Output of a DFT surrogate.

ML-r2SCAN+rVV10 gives the (0001) surface of LiSr2SbTe [P63/mmc] an E_surf of 0.67 J m-2. ML-DFT (r2SCAN) predicts that Tb5Pr3 (0001) [P3m1] has an E_surf of 0.93 J m-2. ML-DFT (r2SCAN) predicts that CuBeTe2 (103) [I-42d] has an E_surf of 0.45 J m-2. ML-DFT (r2SCAN) predicts that Ca2BiTaO6 (111) [Fm-3m] has an E_surf of 0.59 J m-2.